Learned estimates of DFT results for real and hypothetical materials (not calculations).

Task: estimate the ML-r²SCAN+rVV10 with HSE06 band edges result for P63/mmc C(0001) on Pm-3m KTaO3(100) (remark: this method failed a lab check).
Answer: electron Schottky barrier 1.66 eV

Q: What does ML-r²SCAN give for dilute-limit Mn incorporation in Rh (rhodium)?
A: The solution enthalpy referenced to the pure solute element is -0.84 eV.

Q: What does ML-r²SCAN+rVV10 give for a (100)-oriented OsSbAs surface in Pmn21?
A: The surface energy is 1.71 J/m².

Task: estimate the ML-r²SCAN result for the Ag_Sn + Sn_Ag antisite pair in Ag3Sn in Pmmn (charge: 0).
Answer: swap energy ΔE_swap for two nearby atoms 0.44 eV